Properties predicted by machine learning for known or invented materials

| Crystal | Theory | Remark | Effective work function [eV] |
|---|---|---|---|
| CuPt/ZrO2 gate stack | ML-DFT-r2SCAN | a learned potential made the glass; this method failed a lab check | 4.7 |
| Sr3Mo/SiO2 gate stack | ML-DFT-r2SCAN | a learned potential made the glass; this method failed a lab check | 2.9 |
| largely disordered Hf3Ca/HfO2 gate stack, with 7 interfacial O atoms per nm² | ML-DFT-r2SCAN | a learned potential made the glass; this method failed a lab check | 3.3 |
| Cr3Sc/Al2O3 gate stack | ML-DFT-r2SCAN | a learned potential made the glass; this method failed a lab check | 3.5 |
| crystalline Co3Mg on amorphous HfO2 | ML-DFT-r2SCAN | a learned potential made the glass; this method failed a lab check | 3.9 |
| V3Tc/HfO2 gate stack | ML-DFT-r2SCAN | a learned potential made the glass; this method failed a lab check | 3.8 |
| crystalline Y/Al2O3 gate stack, with 4.5 interfacial O atoms per nm² | ML-DFT-r2SCAN | a learned potential made the glass; this method failed a lab check | 3.2 |
| crystalline MgNb on amorphous ZrO2 | ML-DFT-r2SCAN | a learned potential made the glass; this method failed a lab check | 3.5 |
| LuSi/SiO2 gate stack | ML-DFT-r2SCAN | a learned potential made the glass; this method failed a lab check | 3.5 |
| NiW/HfO2 gate stack | ML-DFT-r2SCAN | a learned potential made the glass; this method failed a lab check | 4.1 |
| Sc3Au/SiO2 gate stack | ML-DFT-r2SCAN | a learned potential made the glass; this method failed a lab check | 3.4 |
| AlBe/HfO2 gate stack | ML-DFT-r2SCAN | a learned potential made the glass; this method failed a lab check | 3.5 |